# Predictions of a model fitted to DFT (not first-principles results)

When BaHf0.25Ti0.75O3/BiIn0.5Y0.5O3 on La0.5Y0.5ScO3(001) is calculated with an ML model of a dielectric-dependent hybrid+SOC (remark: this method failed a lab check), the electron barrier from the first layer into the second is 1.21 eV.